Estimates for ideal, clean interfaces

[ML-estimated r²SCAN+rVV10] rock-salt HoS(100)/cubic HfRu(111) junction: work of separation = 2.59 J/m²
[ML-estimated r²SCAN+rVV10] P63/mmc Hf2S(0001) on Pm-3m LaMg(100): work of separation = 2.79 J/m²
[ML-estimated r²SCAN+rVV10] pyroxene-type BiGaO3(100)/orthorhombic AlInN2(010) [wurtzite (10-10)] junction: work of separation = 2.06 J/m²
[ML-estimated r²SCAN+rVV10] cubic LaRu2(100)/fcc Pt(100) junction: work of separation = 4.55 J/m²
[ML-estimated r²SCAN+rVV10] orthorhombic Pd3Te2(010)/rhombohedral NaInS2(10-14) junction (remark: this method failed a lab check: work of separation): work of separation = 0.96 J/m²
[ML-estimated r²SCAN+rVV10] cubic TmAu(100)/cubic Rb2O(111) junction (remark: this method failed a lab check: work of separation): work of separation = 0.74 J/m²
[ML-estimated r²SCAN+rVV10] I41/amd Sn(100) on Immm RbO(001) (remark: this method failed a lab check: work of separation): work of separation = 0.31 J/m²
[ML-estimated r²SCAN+rVV10] Fe(110)/Mg-terminated MgB2(0001) stack (remark: this method has passed no lab check, and failed one on pairs that react): work of separation = 3.11 J/m²
[ML-estimated r²SCAN+rVV10] cubic Cs2PtCl6(110)/orthorhombic BaI2(101) junction: work of separation = 0.23 J/m²
[ML-estimated r²SCAN+rVV10] tetragonal ZnSiAs2(110)/tetragonal InGaP2(100) [zincblende (110)] junction: work of separation = 1.8 J/m²
[ML-estimated r²SCAN+rVV10] cubic ZrRu(111)/orthorhombic LaRh(001) junction: work of separation = 3.14 J/m²
[ML-estimated r²SCAN+rVV10] rhombohedral PdCoO2(0001)/β-Mg2V2O7(010) junction (remark: this method failed a lab check: work of separation): work of separation = 1.8 J/m²
[ML-estimated r²SCAN+rVV10] cubic LaNi2(100)/tetragonal KAlF4(001) junction (remark: this method failed a lab check: work of separation): work of separation = 0.82 J/m²
[ML-estimated r²SCAN+rVV10] I41md NbAs(103) on I4/mmm ZrH2(112): work of separation = 2.29 J/m²
[ML-estimated r²SCAN+rVV10] cubic Nb3Ge(100)/cubic Ta3Al2C(100) junction: work of separation = 4.69 J/m²
[ML-estimated r²SCAN+rVV10] tetragonal Nb5Ge3(110)/cubic Ir(110) junction: work of separation = 5.48 J/m²